Predictions of a model fitted to DFT

Ta2Si9Co (P4/mmm) was studied in ML-DFT (r2SCAN), where its imaginary part of the interband dielectric function at 0.5 eV equals 49. La8Pt2Ga intermetallic (C2/m) was studied in ML-DFT (r2SCAN), where its Young's modulus equals 40.6 GPa. Within ML-r2SCAN+rVV10, KBaScBr6 (potassium barium scandium bromide) (P-31c) is found to have a conduction-band effective mass parallel to the ab plane of 23.0 m_0. ordered Ca0.25Sr0.75CoO3 (Im-3) was studied in ML-r2SCAN+U, where its phonon free energy at 50 K equals 61.5 meV/atom. Within ML-DFT (r2SCAN), NiB6W5O25 (P-1) (at 300 K) is found to have a lattice thermal conductivity κl in the c direction of 6.3 W/m-K. RhIrGaAl intermetallic (F-43m) was studied in ML-DFT (r2SCAN), where its electronic density of states at the Fermi level N(EF) equals 0.341 per eV per atom. La2Ca2Si4O11 (Aea2) was studied in ML-DFT (r2SCAN), where its phonon free energy at 200 K equals 68.7 meV/atom. Within ML-r2SCAN+U shifted to the HSE06 gap, TeO5As (C2/c) is found to have a 589 nm absorption coefficient due to k-conserving transitions of 7.8 per μm. Within ML-DFT (r2SCAN), BaRe(VO4)2 (P-3) is found to have an energy change from FM to the most stable non-FM ordering of -25 meV per magnetic atom. Within ML-HSE06 with spin–orbit coupling, the Al0.625Ga0.375As0.25P0.75/GaSb0.125As0.875 interface, coherently strained to (110)-oriented Al0.875Ga0.125P is found to have a predicted band gap Eg of GaAs0.875Sb0.125 of 0.88 eV. ZnTiWO6 (P-31c) was studied in ML-r2SCAN with spin–orbit coupling, where its r2SCAN+SOC band gap equals 3.01 eV. Within ML-r2SCAN+rVV10 shifted to the HSE06 gap, HgBa2SbP (Cmc2_1) is found to have a Δn(λ → ∞) of 0.39.